Machine-learning estimates, not calculations

Pm-3m LaZn (110)/P6_3/mmc Sr (10-10) interface | estimated r2SCAN+rVV10 | work of separation W_sep 1.08 J/m2
Fd-3m YPt2 (111)/P-3m1 HfS2 (0001) interface | estimated r2SCAN+rVV10 (remark: this method failed a lab check: work of separation) | work of separation W_sep 1.45 J/m2
P213 CoSi(110) on Pnma LaYO3(001) | estimated r2SCAN+rVV10 (remark: this method failed a lab check: work of separation) | work of separation W_sep 1.82 J/m2
Fm-3m NiSi2(111) on Immm CsS(010) | estimated r2SCAN+rVV10 (remark: this method failed a lab check: work of separation) | work of separation W_sep 0.66 J/m2
Pm-3m TiIr3(100) on R-3m CdCl2(0001) | estimated r2SCAN+rVV10 (remark: this method failed a lab check: work of separation) | work of separation W_sep 1.06 J/m2
Pnma IrSi (010)/P6_3/mmc Sr (10-11) interface | estimated r2SCAN+rVV10 | work of separation W_sep 2.8 J/m2
Pm-3m RbCaF3 (100)/R-3m NaTmS2 (10-14) interface | estimated r2SCAN+rVV10 | work of separation W_sep 0.72 J/m2
I4_1md NbP (001)/Pm-3m CoAl (110) interface | estimated r2SCAN+rVV10 | work of separation W_sep 4.18 J/m2
Fm-3m Au (111)/Fmmm Cs2P3 (100) interface | estimated r2SCAN+rVV10 (remark: this method failed a lab check: work of separation) | work of separation W_sep 0.79 J/m2
Fm-3m HoS (100)/P4/nmm WO3 (001) interface | estimated r2SCAN+rVV10 (remark: this method failed a lab check: work of separation) | work of separation W_sep 1.52 J/m2
Pd (111) coating on ZnTiO3 (0001) | estimated r2SCAN+rVV10 (remark: this method failed a lab check: a work of adhesion's change between two substrates) | work of separation W_sep 1.26 J/m2
I-43d Sc4C3 (100)/Fm-3m Rb2TeCl6 (100) interface | estimated r2SCAN+rVV10 | work of separation W_sep 0.87 J/m2
Fm-3m KI(100) on R-3m BaGeF6(01-12) | estimated r2SCAN+rVV10 | work of separation W_sep 0.33 J/m2
Cmcm LaRh (010)/I4/mmm SrGa4 (112) interface | estimated r2SCAN+rVV10 | work of separation W_sep 1.5 J/m2
Im-3m W (110)/Pm-3m YPt3 (100) interface | estimated r2SCAN+rVV10 | work of separation W_sep 5.22 J/m2
Pm-3m YbIn (110)/Fm-3m LuS (100) interface | estimated r2SCAN+rVV10 | work of separation W_sep 1.32 J/m2
Pm-3m RuAl(100) on P63/mmc Ho(10-11) | estimated r2SCAN+rVV10 | work of separation W_sep 4.69 J/m2
Pm-3m AuZn (111)/P6_3/mmc Al5C3N (0001) interface | estimated r2SCAN+rVV10 (remark: this method failed a lab check: work of separation) | work of separation W_sep 1.28 J/m2
R-3m RbSmS2 (10-14)/I-42d AgAlTe2 (110) interface | estimated r2SCAN+rVV10 | work of separation W_sep 0.46 J/m2
C2/c Cu6Sn5 (001)/F-43m YPtSb (110) interface | estimated r2SCAN+rVV10 (remark: this method failed a lab check: work of separation) | work of separation W_sep 1.71 J/m2
P6_3/mmc Pt2Si3 (0001)/Pnma PdGe (111) interface | estimated r2SCAN+rVV10 | work of separation W_sep 2.44 J/m2
Aem2 Ta3S2 (010)/P-42_1c Pd4Se (110) interface | estimated r2SCAN+rVV10 | work of separation W_sep 1.81 J/m2
Fm-3m SrPo (100)/Fm-3m HfO2 (110) interface | estimated r2SCAN+rVV10 | work of separation W_sep 0.74 J/m2
P6_3/mmc Mg (0001)/Pnma FeB (110) interface | estimated r2SCAN+rVV10 | work of separation W_sep 1.77 J/m2
P4132 Ta3Al2C(100) on P4/mbm Hf3Ge2(100) | estimated r2SCAN+rVV10 | work of separation W_sep 4.87 J/m2
Fm-3m CdF2 (110)/P2_1/c Ca3WO6 (001) interface | estimated r2SCAN+rVV10 | work of separation W_sep 1.53 J/m2
C2/m NbTe2 (10-1)/P4/nmm PaAs2 (001) interface | estimated r2SCAN+rVV10 | work of separation W_sep 0.42 J/m2
Fm-3m YP (100)/Cmcm ZrGe2 (010) interface | estimated r2SCAN+rVV10 | work of separation W_sep 1.56 J/m2
Pm-3m KMgF3(100) on Im-3 IrP3(100) | estimated r2SCAN+rVV10 | work of separation W_sep 0.31 J/m2
P6_3/mmc SrAgP (10-14)/Pmn2_1 Te2SO7 (010) interface | estimated r2SCAN+rVV10 | work of separation W_sep 1 J/m2
Fm-3m NaBr (110)/Pbcn Rh2S3 (001) interface | estimated r2SCAN+rVV10 | work of separation W_sep 0.55 J/m2
Sr(001) on NbO(110) (niobium monoxide structure) | estimated r2SCAN+rVV10 (remark: this method has passed no lab check, and failed one on pairs that react) | work of separation W_sep 1.72 J/m2